Predictions of a model fitted to DFT for possibly hypothetical materials (not first-principles results):

Ba3TiSnMoC3 (#71) was studied in ML-r2SCAN meta-GGA, where its real dielectric function ε1(633 nm) equals 4.3.
Ti2BN (#63) was studied in ML-r2SCAN meta-GGA, where its real dielectric function ε1(633 nm) equals 1.4.
Ga5Sb4Rh6Au6 (P63/mmc) was studied in ML-r2SCAN meta-GGA, where its real dielectric function ε1(633 nm) equals -2.0.
Within ML-r2SCAN meta-GGA, Zr4V8Bi10P5 (#156) is found to have a real dielectric function ε1(633 nm) of 7.3.
Dy3Cu3P8 (#71) was studied in ML-r2SCAN meta-GGA, where its real dielectric function ε1(633 nm) equals 9.7.
Cu7Sn2SiP2 (I4/mmm) was studied in ML-r2SCAN meta-GGA, where its real dielectric function ε1(633 nm) equals -11.3.
Within ML-r2SCAN meta-GGA, Sc4B2RuIn (#166) is found to have a real dielectric function ε1(633 nm) of 3.1.
Within ML-r2SCAN meta-GGA, Y4Ga12Mn (Im-3m) is found to have a real dielectric function ε1(633 nm) of -8.1.
Within ML-r2SCAN meta-GGA, La3Ni4Zn4 (Immm) is found to have a real dielectric function ε1(633 nm) of -7.0.
Zr2GaBi2 (P4/mbm) was studied in ML-r2SCAN+rVV10, where its real dielectric function ε1(633 nm) equals 8.2.
Within ML-r2SCAN meta-GGA, La2MgRh4Ga3 (P-4m2) is found to have a real dielectric function ε1(633 nm) of -0.2.
Ca6Ag5Ge (#65) was studied in ML-r2SCAN meta-GGA, where its real dielectric function ε1(633 nm) equals -9.3.
Ag3As (Cmcm) was studied in ML-r2SCAN meta-GGA, where its real dielectric function ε1(633 nm) equals 2.0.
Th3Ni3Ir (#63) was studied in ML-r2SCAN meta-GGA, where its real dielectric function ε1(633 nm) equals -4.0.
BaRuZn3 (#221) was studied in ML-r2SCAN meta-GGA, where its real dielectric function ε1(633 nm) equals 4.0.
Within ML-r2SCAN meta-GGA, Ba3Hf2NbN6 (C2/m) is found to have a real dielectric function ε1(633 nm) of 7.4.